compound	symmetry	system	method	remark	result
Al2Sb6Sr5	No. 62	substitutional Si impurity at the Sb site (Si_Sb), Δμ at the growth limit of lowest defect ΔHf	ML-r2SCAN+rVV10 with HSE06 band edges	further charges may be stable	midgap formation energy 0.92 eV
Hg2InLiTe4	No. 82	substitutional Er impurity at the Hg site (Er_Hg)	an ML model of the study of a defect (r2SCAN, against HSE06's band edges)	further charges may be stable	defect formation energy (DFE) with EF at the center of the band gap, under defect-favoring growth conditions 1.02 eV